Surrogate-model predictions for possibly hypothetical materials.

At the ML-r²SCAN level, MgRu2Al2 (P4/mbm, No. 127) shows a shear modulus of 86 GPa.